Rough figures, taken from calculations and perturbed at random

Task: estimate the approximate DFT-HSE06 result for Mg$_{Si}$–Va$_{C}$ in 4H-carborundum.
Answer: binding energy (positive if they attract) (Fermi level at mid-gap) 3.33 eV

Q: What does approximate DFT-HSE06 give for C$_{O}$–Si$_{Ga}$ in monoclinic gallia?
A: The binding energy (positive if they attract) (C_O(-2) + Si_Ga(+1) → C_O–Si_Ga(-1)) is 1 eV.

Task: estimate the approximate DFT-HSE06 result for P$_{N}$–S$_{N}$ in wurtzite gallium(III) nitride (#186).
Answer: binding energy (positive if they attract) (between neutral defects) 0.41 eV

Q: What does approximate DFT-HSE06 give for Al$_{Hf}$–Al$_{Hf}$ in hafnium zirconate (#7) (atomically ordered alloy)?
A: The binding energy (positive if they attract) (Fermi level at the conduction band's bottom) is 0.19 eV.

Task: estimate the approximate DFT-HSE06 result for Va$_{S}$–Va$_{S}$ in 2H-molybdenum(IV) sulfide (#194) (remark: v_S–v_S(-3) has its parts in two layers).
Answer: binding energy (positive if they attract) (v_S(-2) + v_S(-1) → v_S–v_S(-3)) 0.12 eV

Task: estimate the approximate DFT-HSE06 result for Al$_{Si}$–Va$_{N}$ in sinoite (disilicon dinitride oxide) (remark: Al_Si–v_N can rearrange into a lower defect; v_N(0) can rearrange into a lower defect; v_N can rearrange into a lower defect).
Answer: binding energy (positive if they attract) (Al_Si(-1) + v_N(0) → Al_Si–v_N(-1)) 0.35 eV

Q: What does approximate DFT-HSE06 give for N$_{O}$–Zn$_{Ga}$ in indium gallium zinc oxide (#10) (atomically ordered alloy)?
A: The binding energy (positive if they attract) (N_O(-1) + Zn_Ga(-1) → N_O–Zn_Ga(-2)) is -0.57 eV.

Q: What does approximate DFT-HSE06 give for N$_{O}$–F$_{i}$ in cubic indium sesquioxide (remark: N_O–F_i(+3) can rearrange into a lower defect; N_O–F_i(+3) is lower with its parts further apart; N_O–F_i can rearrange into a lower defect; F_i can rearrange into a lower defect)?
A: The binding energy (positive if they attract) (N_O(+4) + F_i(-1) → N_O–F_i(+3)) is 1.11 eV.

Q: What does approximate DFT-HSE06 give for Si$_{Hf}$–Zr$_{Hf}$ in monoclinic hafnium dioxide?
A: The binding energy (positive if they attract) (Si_Hf(0) + Zr_Hf(0) → Si_Hf–Zr_Hf(0)) is -0.12 eV.

Task: estimate the approximate DFT-HSE06 result for Be$_{C}$–N$_{C}$ in diamond (carbon).
Answer: binding energy (positive if they attract) (Fermi level at the conduction band's bottom) 1.74 eV

Q: What does approximate DFT-HSE06 give for Al on Si's site next to interstitial Li in diamond cubic Si (Fd-3m)?
A: The binding energy (positive if they attract) (Fermi level at mid-gap) is 0.6 eV.

Q: What does approximate DFT-HSE06 give for C on O's site next to Ca on Al's site in alpha-Al2O3 (R-3c) (remark: C_O–Ca_Al(-3) has rearranged away from the named sites)?
A: The binding energy (positive if they attract) (C_O(-2) + Ca_Al(-1) → C_O–Ca_Al(-3)) is -0.42 eV.

Task: estimate the approximate DFT-HSE06 result for F$_{O}$–N$_{O}$ in α-quartz silicon dioxide (remark: F_O–N_O(+1) has rearranged away from the named sites).
Answer: binding energy (positive if they attract) (F_O(+1) + N_O(0) → F_O–N_O(+1)) 1.2 eV

Task: estimate the approximate DFT-HSE06 result for a vacancy of Ge next to a vacancy of Si in zinc-blende SiGe (F-43m) (an ordered alloy) (remark: v_Ge–v_Si can rearrange into a lower defect; v_Ge(-2) can rearrange into a lower defect).
Answer: binding energy (positive if they attract) (v_Ge(-2) + v_Si(-1) → v_Ge–v_Si(-3)) 1.55 eV

Task: estimate the approximate DFT-HSE06 result for Va$_{O}$–H$_{i}$ in dicopper oxide (#224) (remark: the atom fills the vacancy).
Answer: binding energy (positive if they attract) (v_O(0) + H_i(+1) → v_O–H_i(+1)) 1.41 eV

Task: estimate the approximate DFT-HSE06 result for P$_{Se}$–Re$_{W}$ in 2H-tungsten(IV) selenide (#194) (remark: the donor level of Re_W is probably too deep).
Answer: binding energy (positive if they attract) (P_Se(-1) + Re_W(+1) → P_Se–Re_W(0)) 0.35 eV